Ca2Pt2P (Immm) by ML-DFT (r2SCAN) => plasma frequency 4.3 eV
Co$_2$Fe (P3m1, #156) by ML-DFT (r2SCAN) => plasma frequency 7.2 eV
BaAuGe (F$\bar{4}$3m, #216) by ML-DFT (r2SCAN) => plasma frequency 3.8 eV
Au$_3$Si$_2$Bi$_2$ (C2/m, #12) by ML-DFT (r2SCAN) => plasma frequency 4.8 eV
CuFe$_{32}$Hf (Fm$\bar{3}$m, #225) by ML-DFT (r2SCAN) => plasma frequency 4.2 eV
Rh$_5$NiMg$_6$ (Immm, #71) by ML-DFT (r2SCAN) => plasma frequency 5.8 eV
Ta$_3$Lu$_3$Tb$_3$C$_8$ (Cm, #8) by ML-DFT (r2SCAN) => plasma frequency 2.4 eV
In$_9$Au$_2$Y$_3$ (P2/m, #10) by ML-DFT (r2SCAN) => plasma frequency 3.4 eV
Sn$_2$CaTe$_2$ (R$\bar{3}$m, #166) by ML-r2SCAN+rVV10 => plasma frequency 0.7 eV
Pd$_2$Co (Cmcm, #63) by ML-DFT (r2SCAN) => plasma frequency 5.5 eV
ordered Zr$_{0.5}$Ti$_{0.5}$Mg (P4/mmm, #123) by ML-DFT (r2SCAN) => plasma frequency 2.7 eV
Sr₃CoTcNi₄ (Pmmn) by ML-DFT (r2SCAN) => plasma frequency 2.1 eV
BiY$_4$TeSe$_2$ (P2/m, #10) by ML-r2SCAN+rVV10 => plasma frequency 3.5 eV
V$_8$Si$_3$SnRu$_{12}$ (P4/mmm, #123) by ML-DFT (r2SCAN) => plasma frequency 3.2 eV
V6BeSi (Pm-3) by ML-DFT (r2SCAN) => plasma frequency 3.5 eV
ZnInPt$_5$ (P4/mmm, #123) by ML-DFT (r2SCAN) => plasma energy ħω_p (r2SCAN) 5.6 eV
Ca2AlGa3Ag3Ge3N4 (I4mm) by ML-DFT (r2SCAN) => plasma frequency 3.6 eV
SnPd$_3$H (Pm$\bar{3}$m, #221) by ML-DFT (r2SCAN) => plasma frequency 5.6 eV
Ti6GaP2 (P-62m) by ML-r2SCAN, from the Fermi surface => average Drude plasma frequency 2.2 eV
La$_9$Mg$_4$GaGe$_6$Au$_3$ (P4/mmm, #123) by ML-DFT (r2SCAN) => plasma frequency 1.9 eV
Mn3Al3Cr3Ni4Ir3 (P4/mmm) by ML-DFT (r2SCAN) => plasma frequency 2.6 eV
Rh$_2$CaB$_2$N (I4/mmm, #139) by ML-DFT (r2SCAN) => plasma frequency 4.7 eV
Ca$_3$Co$_2$SbMo$_4$ (Cmcm, #63) by ML-r2SCAN+rVV10 => plasma frequency 2.4 eV
GaZn$_2$YSi (Fm$\bar{3}$, #202) by ML-DFT (r2SCAN) => plasma frequency 4.0 eV
Y4Au7Sn6 (Im-3m) by ML-DFT (r2SCAN) => plasma frequency 2.9 eV
AlPd$_6$Mn (Cmmm, #65) by ML-DFT (r2SCAN) => plasma frequency 4.3 eV
Au$_3$Ba$_6$Sb (Amm2, #38) by ML-DFT (r2SCAN) => plasma frequency 1.5 eV
Au$_{12}$Rh$_3$Co (P4/mmm, #123) by ML-DFT (r2SCAN) => plasma frequency 4.5 eV
GaVCo$_2$ (I4/mmm, #139) by ML-DFT (r2SCAN) => plasma frequency 2.9 eV
NiAl3Ge3 (P4/nmm) by ML-DFT (r2SCAN) => plasma frequency 4.7 eV
AuNi$_3$La$_2$Ge$_4$ (P$\bar{4}$m2, #115) by ML-DFT (r2SCAN) => plasma frequency 4.5 eV
In$_2$Ba$_2$Sb$_3$ (C2/m, #12) by ML-r2SCAN+rVV10 => plasma frequency 1.4 eV